Q: What does ML-r2SCAN+U give for trigonal Yb3Fe5Te3MoO24 (space group P-31c, #163)?
A: The hole mass is 7 m₀.

Task: estimate the ML-r²SCAN result for ZrIr (space group P63/m).
Answer: estimated electronic band gap 0.0 eV

Q: What does ML-r2SCAN+rVV10 with HSE06 band edges give for an I41/amd YVO4(100)/Cmc21 BaZnF4(010) heterostructure, fit 2?
A: The VBM of the film relative to the substrate is 1.4 eV.

Task: estimate the ML-TASK result for cubic zinc beryllium telluride ZnBe3Te4 (space group P-43m, #215).
Answer: estimated electronic band gap 3.0 eV